Estimated by a model fitted to DFT

## InGaZnO4 (P2/m), nearest-neighbor pair of substitutional Si on the Zn sublattice and an Al atom occupying a Zn site, an ordered alloy
ML-predicted HSE06 results
fixed-charge binding energy for Al_Zn(+1) + Si_Zn(+2) → Al_Zn–Si_Zn(+3): -0.64 eV

## α-quartz SiO2, Zn-on-Si substitution as a nearest neighbour of the Na_i defect
surrogate HSE06 results
binding energy for E_F pinned at the valence band's top: 0.12 eV

## 3C-SiC, nearest-neighbor pair of a Cu atom at an interstitial site and substitutional Y on the C sublattice
ML-predicted HSE06 results
Fermi-level-dependent binding energy at the valence band's top: -0.25 eV

## wurtzite GaN, Ti substituting for Ga directly beside the S_N substitutional defect
estimated HSE06 results
complex binding energy, S_N(+1) + Ti_Ga(+1) → S_N–Ti_Ga(+2): -0.55 eV

## bixbyite In2O3 (Ia-3), B occupying one In site and the Re_In substitutional defect side by side
ML-predicted HSE06 results
neutral complex dissociation energy: 0.42 eV

## monoclinic HfO2, N replacing an O atom paired with interstitial Cr
ML-estimated HSE06 results
binding energy (attraction positive) for N_O(+4) + Cr_i(+3) → N_O–Cr_i(+7): -1.8 eV

## 2H-MoS2, N_S-Cl_i complex
ML-predicted HSE06 results
association energy for N_S(-1) + Cl_i(+1) → N_S–Cl_i(0): 1.54 eV

## diamond cubic Si, nearest-neighbour pair of a single K interstitial and the Na interstitial
surrogate HSE06 results
binding energy of the +1 complex: -0.25 eV

## Hf0.5Zr0.5O2 in hafnia's polar orthorhombic form, with Hf and Zr in alternate (001) planes, nearest-neighbor pair of an O atom at an interstitial site and a Zr vacancy
ML-estimated HSE06 results
charge-conserving binding energy for v_Zr(-2) + O_i(0) → v_Zr–O_i(-2): 1.98 eV

## alpha-Al2O3 (R-3c), Be on the Al site paired with C on the Al site
surrogate HSE06 results
neutral binding energy: 4.59 eV

## β-Si3N4, Zr on Si's site next to interstitial Be
estimated HSE06 results
binding energy (positive if they attract) (Zr_Si(0) + Be_i(0) → Zr_Si–Be_i(0)): 1.25 eV

## zinc-blende GaAs, Si occupying one As site paired with substitutional Se on the As site at nearest-neighbour distance
estimated HSE06 results
charge-conserving binding energy for Se_As(+1) + Si_As(-1) → Se_As–Si_As(0): 0.28 eV